Learned estimates of DFT results for possibly hypothetical materials (not simulated directly):

compound; symmetry; method; in-plane (ab) electron effective mass [m₀]
Cr1 O6 Te1 Zn1; No. 163; ML-r2SCAN; 7
K3DySi2O7; P63/mcm; ML-r2SCAN; 0.6
As2 Cu1 O2 Se2 Tl1; No. 115; ML-r2SCAN; 0.4
Tl4Mn3Cl10; I4/mmm; ML-r2SCAN+rVV10; 0.5
KAgMg2Cl6; R3; ML-r2SCAN+rVV10; 0.4
(OH4)2SrF6; P-3m1; ML-r2SCAN+rVV10; 0.5
As2 O6 Pd1; No. 162; ML-r2SCAN; 3
Cu3 Nd1 O6 Sr2; No. 123; ML-r2SCAN; 0.6
I6 Mg1 Zn1; No. 162; ML-r2SCAN+rVV10; 1.8
F6 Na1 Os1 Rb1; No. 149; ML-r2SCAN; 47
Mo3 S2 Se4; No. 156; ML-r2SCAN+rVV10; 0.4
K3 Na1 O9 Re2; No. 194; ML-r2SCAN; 3
Fr1 Se2 Sm1; No. 82; ML-r2SCAN+rVV10; 0.6
Ba7Mg7FeP7O29; P4/mbm; ML-r2SCAN+U; 13
Br2 Ge1 Tl2; No. 166; ML-r2SCAN+rVV10; 0.17
Ba1 Ca2 S3; No. 164; ML-r2SCAN+rVV10; 0.4